Estimates for ideal, clean interfaces

Pm-3m MgPd(100) on P-62m Pt2Ge(10-10) / ML-estimated r2SCAN+rVV10 / work of separation per unit area 3.3 J/m^2
BaNbO₃(110)/PbS(100) stack / ML-estimated r2SCAN+rVV10 (remark: this method failed a lab check: work of separation) / work of separation per unit area 1 J/m^2
Sr(111) on C(0001) (graphite structure) / ML-estimated r2SCAN+rVV10 (remark: this method failed its lab check) / interface separation energy 0.7 J/m^2
P-43m Cu3TaSe4(100) on Fd-3m Ge(100) / ML-estimated r2SCAN+rVV10 / work of separation per unit area 0.7 J/m^2
I4/mcm V5Si3(110) on Fd-3m YIr2(110) / ML-estimated r2SCAN+rVV10 / work of separation per unit area 4.9 J/m^2
CuInSe₂(101)/BP(111)B stack / ML-estimated r2SCAN+rVV10 / work of separation per unit area 0.9 J/m^2
Fm-3m HoS(100) on I4/mmm TiH2(101) / ML-estimated r2SCAN+rVV10 / work of separation per unit area 1.2 J/m^2
NiSi(011)/TbAsO₄(110) stack / ML-estimated r2SCAN+rVV10 (remark: this method failed a lab check: work of separation) / work of separation per unit area 1.3 J/m^2